| crystal | symmetry | system | functional | remark | result |
|---|---|---|---|---|---|
| YPaZn8Ni4Os | R-3m | - | ML-r2SCAN | - | bulk modulus B 135 GPa |
| Si0.5625Ge0.4375/Si0.3125Ge0.6875 on Si0.21875Ge0.78125(001) | - | - | ML-HSE06+SOC | this method failed a lab check | valence band lineup (Si₀.₅₆₂₅Ge₀.₄₃₇₅ measured from Si₀.₃₁₂₅Ge₀.₆₈₇₅) -0.14 eV |
| NaScTe₂ | #166 | - | ML-r2SCAN+rVV10 | - | hole effective mass 0.44 m_0 |
| Mg2TeS | Cm | - | ML-r2SCAN+rVV10 | without LO-TO splitting | highest Γ-point phonon frequency 344 cm⁻¹ |
| In₀.₁₈₇₅Al₀.₆₈₇₅Ga₀.₁₂₅N/CdZnO (25% Cd) interface (substrate: GaN(0001)) | - | - | ML-HSE06+SOC | this method failed a lab check | valence band lineup (In₀.₁₈₇₅Al₀.₆₈₇₅Ga₀.₁₂₅N measured from Cd₀.₂₅Zn₀.₇₅O) -0.46 eV |
| a-SiO₂/(Th,La)Ox/a-HfO₂ (Th:La = 75:25 in the interlayer) | - | - | ML-r2SCAN | a learned potential made the glass; this method failed a lab check; the HfO2 is largely crystalline | gate threshold voltage shift -0.457 V |
| Cu₆NbVTe₈ | #111 | Ti-for-Nb substitution, in the growth regime where the defect forms most readily | ML-r2SCAN+rVV10 with HSE06 band edges | further charges may be stable | formation energy (EF = Eg/2) -0.21 eV |
| Nb₆AlCr₅Co₃Mo | #156 | (112̄0) face | ML-r2SCAN | - | vacuum work function 4.17 eV |
| film of tetragonal ZrO₂(100) on Ca₃V₂O₈(112̄) | - | - | ML-r2SCAN+rVV10 with HSE06 band edges | - | valence band lineup (ZrO₂ measured from Ca₃V₂O₈) 0.15 eV |
| LaRhMg | #198 | - | ML-r2SCAN | - | electron-phonon resistivity at 300 K 70 uOhm cm |
| Na₃Li₂Cu₃Ge₄O₁₂ | #2 | - | ML-r2SCAN+U | - | elastic shear modulus 30.7 GPa |
| Sr₉La₂Bi₃O₆ | #3 | - | ML-r2SCAN+rVV10 | - | unscreened plasma frequency 1.51 eV |